Machine-learning estimates, not calculations

Compound; Theory; Remark; Work of separation [J/m²]
Cmcm CaAg(001) on Pm-3m ScAl3(100); surrogate r2SCAN+rVV10; -; 2
P63/mmc Ru(10-11) on I4/mcm Mo5Si3(110); surrogate r2SCAN+rVV10; -; 5.4
P4/mmm MnAl(001) grown on P42/n Nb3Si(100); surrogate r2SCAN+rVV10; -; 4.1
Pm-3m TbMg(100) grown on I-4 Cu2ZnSnS4(001); surrogate r2SCAN+rVV10; this method failed a lab check: work of separation; 3.6
P63/mmc Zr(0001) on Fm-3m BaO(100); surrogate r2SCAN+rVV10; this method failed a lab check: work of separation; 1.5
Ce(111) on CaSnO3(001) (orthorhombic perovskite structure); surrogate r2SCAN+rVV10; this method failed a lab check: a work of adhesion's change between two substrates; 3.7
Pnma NiSi(111) grown on Fm-3m HfB12(110); surrogate r2SCAN+rVV10; -; 4
P-4m2 InGaAs2(112) [zincblende (110)] grown on Pnma LaScO3(100); surrogate r2SCAN+rVV10; -; 1.3